amorphous W48Hf32Si20 oxynitride with 45% N by ML-DFT (r2SCAN) (remark: a learned potential made the glass) => static dielectric constant 16.5
non-crystalline In0.45Zn0.33P0.22Ox by ML-DFT (r2SCAN) (remark: a learned potential made the glass) => static dielectric constant 12.3
non-crystalline Mg0.56Sn0.28Ga0.16Ox by ML-DFT (r2SCAN) (remark: a learned potential made the glass) => static dielectric constant 12.2
non-crystalline Bi0.44Ta0.26Ga0.24Pb0.06Ox by ML-DFT (r2SCAN) (remark: a learned potential made the glass) => static dielectric constant 22.1
non-crystalline In0.59Ge0.23Zn0.18Ox by ML-DFT (r2SCAN) (remark: a learned potential made the glass) => static dielectric constant 14.0
non-crystalline Si0.42In0.29W0.18Ga0.11Ox by ML-DFT (r2SCAN) (remark: a learned potential made the glass) => static dielectric constant 8.2
non-crystalline Ge–As–Se (23 at.% Ge, 9 at.% As and 68 at.% Se) by ML-DFT (r2SCAN) (remark: a learned potential made the glass) => static dielectric constant 8.2
non-crystalline Ge–Te–Se (6 at.% Ge, 24 at.% Te and 70 at.% Se) by ML-DFT (r2SCAN) (remark: a learned potential made the glass) => static dielectric constant 14.7